Surrogate-model predictions

Q: What does surrogate HSE06 give for Sn occupying one Si site paired with one Be atom in an interstitial position at nearest-neighbour distance in β-Si3N4?
A: The stabilization energy of the pair in Sn_Si(-2) + Be_i(0) → Sn_Si–Be_i(-2) is 1.01 eV.

Q: What does ML-predicted HSE06 give for one Na atom in place of a host Si atom immediately neighbouring a single F atom replacing O in α-quartz SiO2 in P3221 (remark: shallow levels aren't counted)?
A: The thermodynamic charge transition level (+1/0) from the valence band is 1.13 eV.

Q: What does ML-estimated HSE06 give for the first-neighbour pair formed by the Hf_i defect and Zr occupying one Hf site in polar orthorhombic HfO2 (remark: shallow levels aren't counted)?
A: The E(+1/0) − E_VBM is 4.64 eV.

Q: What does ML-estimated HSE06 give for the nearest-neighbour configuration of the Te-on-N substitution and an extra Cl atom between lattice sites in wurtzite GaN (remark: shallow levels aren't counted)?
A: The charge transition level (+1/0) below the conduction band minimum is 1.15 eV.

Q: What does surrogate HSE06 give for a complex of C at a Si site and interstitial Mn in silicon?
A: The stabilization energy of the pair in C_Si(0) + Mn_i(+1) → C_Si–Mn_i(+1) is 0.07 eV.

Task: estimate the ML-estimated HSE06 result for the Ni-on-Mo substitution next to one F atom in an interstitial position in bulk 2H-MoS2.
Answer: association energy for Ni_Mo(0) + F_i(-1) + h⁺ → Ni_Mo–F_i(0) 0.21 eV

Task: estimate the ML-HSE06 result for the Ag_Ge-Hf_Ge complex in rutile GeO2.
Answer: binding energy for E_F pinned at the valence band's top 0.21 eV

Q: What does ML-predicted HSE06 give for interstitially diffusing Mn with charge 0 in zinc-blende BAs?
A: The migration energy is 1.8 eV.

Task: estimate the surrogate HSE06 result for a Mo atom occupying a Ti site paired with a V_O vacancy in rutile TiO2 in P42/mnm.
Answer: defect-pair binding energy for Mo_Ti(0) + v_O(+2) → Mo_Ti–v_O(+2) 0.22 eV

Q: What does ML-predicted r2SCAN give for N on interstitial sites in charge state +3 in SiC (4H)?
A: The migration barrier is 1.8 eV.

Q: What does surrogate HSE06 give for a complex of the Sr_La substitutional defect and a single Ni interstitial at nearest-neighbour separation in hexagonal La2O3 (remark: shallow levels aren't counted)?
A: The -2/-3 level relative to the VBM is 5.19 eV.

Task: estimate the ML-estimated HSE06 result for a complex of substitutional iron on the zirconium sublattice and an extra, interstitial carbon atom in Hf0.5Zr0.5O2 in hafnia's polar orthorhombic form, with Hf and Zr in alternate (001) planes.
Answer: binding energy (positive if they attract) (Fe_Zr(-2) + C_i(-2) → Fe_Zr–C_i(-4)) 0.1 eV

Task: estimate the estimated HSE06 result for the P_C-O_i complex in C in Fd-3m.
Answer: charge-conserving binding energy for P_C(+1) + O_i(0) → P_C–O_i(+1) -0.08 eV

Task: estimate the surrogate HSE06 result for Ga on the N sublattice paired with one Li atom in an interstitial position at nearest-neighbour distance in BN in F-43m.
Answer: binding energy evaluated at the valence band's top -0.7 eV

Q: What does estimated HSE06 give for Ca in place of one In atom next to a Li_i interstitial in bixbyite In2O3 in Ia-3 (remark: shallow levels aren't counted)?
A: The ε(+1/0) referenced to the valence band edge is 0.32 eV.

Q: What does surrogate HSE06 give for a complex of strontium on the zirconium site and tungsten replacing a zirconium atom in m-ZrO2?
A: The binding energy (attraction positive) for Sr_Zr(-2) + W_Zr(-1) → Sr_Zr–W_Zr(-3) is -0.23 eV.